{"compound": "PrRhS3 (praseodymium rhodium sulfide)", "space_group": "Cmcm, No. 63", "system": "P substitutional on S, optimal growth conditions for forming the defect", "method": "ML-r2SCAN+rVV10 with HSE06 band edges", "remark": "further charges may be stable", "formation energy ΔEf with the Fermi level at the center of the bandgap [eV]": 1.49}
{"compound": "amorphous Sb81In19 oxide", "method": "ML-r2SCAN+rVV10", "remark": "a learned potential made the glass", "formation energy per atom [eV atom⁻¹]": -1.52}